Q: What does ML-r2SCAN+rVV10 give for Y4TeAu2S7 (C2/c) (remark: without LO-TO splitting)?
A: The highest optical phonon frequency at Γ is 345 cm^-1.

Task: estimate the ML-r²SCAN result for Tb2Lu4Se3O6 (P-3m1) (remark: without LO-TO splitting).
Answer: highest optical phonon frequency at Γ 592 cm^-1

Q: What does ML-r2SCAN+rVV10 give for RaIn4Te7 (Pc) (remark: without LO-TO splitting)?
A: The highest optical phonon frequency at Γ is 193 cm^-1.

Q: What does ML-r²SCAN give for Ac2HPO2 (Pbcm) (remark: without LO-TO splitting)?
A: The highest optical phonon frequency at Γ is 1807 cm^-1.

Q: What does ML-r²SCAN give for AgP2O6 (Cmcm) (remark: without LO-TO splitting)?
A: The highest optical phonon frequency at Γ is 1260 cm^-1.

Task: estimate the ML-r²SCAN result for gold mercury tungsten selenide (Au6HgWSe8) (F-43m) (remark: without LO-TO splitting).
Answer: highest optical phonon frequency at Γ 250 cm^-1

Q: What does ML-r²SCAN give for Ra6As2O11 (P1) (remark: without LO-TO splitting)?
A: The highest optical phonon frequency at Γ is 761 cm^-1.

Task: estimate the ML-r²SCAN result for YTlCu7S11 (C2) (remark: without LO-TO splitting).
Answer: highest optical phonon frequency at Γ 405 cm^-1

Task: estimate the ML-r2SCAN+U result for NiWSiO6 (P1) (remark: without LO-TO splitting).
Answer: highest optical phonon frequency at Γ 989 cm^-1

Task: estimate the ML-r²SCAN result for cobalt vanadium nitride (Co2VN3) (Imm2) (remark: without LO-TO splitting).
Answer: highest optical phonon frequency at Γ 760 cm^-1

Q: What does ML-r²SCAN give for ZrAl6BiPt8 intermetallic (F-43m) (remark: without LO-TO splitting)?
A: The highest optical phonon frequency at Γ is 351 cm^-1.

Q: What does ML-r2SCAN+rVV10 give for MgB2O4 (P21) (remark: without LO-TO splitting)?
A: The highest optical phonon frequency at Γ is 1200 cm^-1.

Q: What does ML-r²SCAN give for Hf2Ni2GaAs (P21) (remark: without LO-TO splitting)?
A: The highest optical phonon frequency at Γ is 274 cm^-1.

Task: estimate the ML-r2SCAN+U result for gadolinium bismuth oxide (Gd3BiO7) (Cmcm) (remark: without LO-TO splitting).
Answer: highest optical phonon frequency at Γ 694 cm^-1

Q: What does ML-r2SCAN+U give for Co2P2O7 (C2/c) (remark: without LO-TO splitting)?
A: The highest optical phonon frequency at Γ is 1177 cm^-1.